1. PbZr0.25Ti0.75O3/Ba0.5Pb0.5TiO3 heterojunction (substrate: RbNbO3(001)): an ML model of a dielectric-dependent hybrid+SOC (remark: this method failed a lab check) band offset VBM(PbZr0.25Ti0.75O3) − VBM(Ba0.5Pb0.5TiO3) 0.11 eV
2. Ca0.5Pb0.5SnO3/LaGa0.75In0.25O3 heterojunction (substrate: SrTiO3(001)): an ML model of a dielectric-dependent hybrid+SOC (remark: this method failed a lab check) band offset VBM(Ca0.5Pb0.5SnO3) − VBM(LaGa0.75In0.25O3) 0.93 eV
3. La0.5Bi0.5LuO3/lanthanum lutetium oxide heterojunction (substrate: SrTiO3(001)): an ML model of a dielectric-dependent hybrid+SOC (remark: this method failed a lab check) band offset VBM(La0.5Bi0.5LuO3) − VBM(LaLuO3) 0.57 eV
4. β-Al0.25Ga1.75O3/β-Al0.75In0.5Ga0.75O3 heterojunction (substrate: β-In0.25Ga1.75O3(001)): an ML model of a dielectric-dependent hybrid+SOC (remark: this method failed a lab check) band offset VBM(β-Al0.25Ga1.75O3) − VBM(β-Al0.75In0.5Ga0.75O3) -0.01 eV